Calculated results with some random noise added

According to approximate HSE06, a Ti-on-Hf substitution next to a Ca-on-Hf substitution (Ti(Hf)–Ca(Hf)) in monoclinic hafnium oxide [No. 14] (remark: the host may rearrange around Ca_Hf–Ti_Hf(+1); the host may rearrange around Ca_Hf–Ti_Hf(0)) has a (+/0) charge transition level above the VBM of 0.34 eV.